Al1 Bi1 O3 (R3c), Si substitutional on Al | ML-r²SCAN with HSE06 band edges (remark: further charges may be stable) | trap level E_t − E_v (+/0) 4.04 eV
P4 Sr1 Ti1 Zn3 (I41/a), Ge substitutional on P | ML-r²SCAN with HSE06 band edges (remark: further charges may be stable) | trap level E_t − E_v (+/0) 0.24 eV
Re(0001) on WO3(010) (monoclinic tungsten trioxide structure) | ML-r²SCAN+rVV10 with HSE06 band edges | n-type SBH -0.02 eV
film of W (110) on Sc2O3 (110) | ML-r²SCAN+rVV10 (remark: this method failed a lab check) | work of separation 1.68 J/m²
a-Sb16Ge11Se45S28 | ML-r²SCAN+rVV10 (remark: a learned potential made the glass) | density 4.08 g/cm3
film of NiAl (110) on Ni2B (101) | ML-r²SCAN+rVV10 (remark: this method failed a lab check) | work of separation 3.85 J/m²
Pa1 S4 Sc1 (C2/m), temp. 300 K | ML-r2SCAN | lattice contribution to thermal conductivity in the isotopically pure limit 7.4 W/m-K
ML WSe2 supported on Re (0001) | ML-r²SCAN+rVV10 with HSE06 band edges (remark: this method failed a lab check) | n-type SBH 0.68 eV
B32 Ba1 Ga4 Ge2 W30 (Cmmm), (001) surface | ML-r2SCAN | E_surf 0.63 J/m²
In1 O3 Pd1 Se1 Sr2 (P4/nmm) | ML-r2SCAN | estimated band gap 0.00 eV
ZnCu2Rh (R-3m) | ML-r2SCAN | E_form -0.13 eV per atom
Zn2FeTe2S (P-43n), interstitial S | ML-r²SCAN with HSE06 band edges (remark: further charges may be stable) | trap level E_t − E_v (+/0) 0.26 eV
a-La0.43Si0.39Ta0.18O0.997N0.585 | ML-r2SCAN (remark: a learned potential made the glass) | E_form -2.56 eV per atom
I1 O9 Sc1 V2 (Pbcm), O monovacancy | ML-HSE06 (remark: further charges may be stable) | trap level E_t − E_v (0/-) 3.22 eV
As6 Ba1 Mo3 V4 (I-4m2), interchange of one As atom and one V atom, charge: 0 | ML-r²SCAN+rVV10 | total energy change on exchanging the positions of two nearby atoms 3.29 eV
Ba0.5Pb0.5Hf0.25Sn0.75O3/PbSnO3 interface (substrate: PbSnO3(001)) | an ML model of a dielectric-dependent hybrid + SOC (remark: this method failed a lab check) | valence band offset ΔE_v (positive if lower in PbSnO3) -0.42 eV
I-43d Bi4Si3O12(110) on R-3c Cr2O3(01-12) | ML-r²SCAN+rVV10 with HSE06 band edges | valence band offset ΔE_v (positive if lower in Cr2O3) -0.39 eV
As2 Ca2 O7 (Imma) | ML-r²SCAN, without spin-orbit coupling, over all directions | m_e* 0.38 m_e
β-Al0.75In0.5Ga0.75O3/β-AlInxGa1−xO3 (x = 0.5) interface (substrate: β-Al1.5In0.5O3(010)) | an ML model of a dielectric-dependent hybrid + SOC (remark: this method failed a lab check) | conduction band offset ΔE_c (positive if lower in β-Al0.75In0.5Ga0.75O3) 0.08 eV
ML WS2 supported on Zr (0001) | ML-r²SCAN+rVV10 with HSE06 band edges (remark: this method failed a lab check) | n-type SBH 0.76 eV
Au1 Ga1 Nb1 (P21/m) | ML-r2SCAN | estimated band gap 0.00 eV
LaZn (111) [Pm-3m]/BaTe2 (101) [I4/mcm] interface | ML-r²SCAN+rVV10 (remark: this method failed a lab check) | work of separation 2.18 J/m²
Li2PdO2 (Immm) | ML-HSE06 | high-frequency dielectric constant ε_∞ 4.29
film of La (111) on ZnWO4 (010) | ML-r²SCAN+rVV10 (remark: this method failed a lab check) | work of separation 2.10 J/m²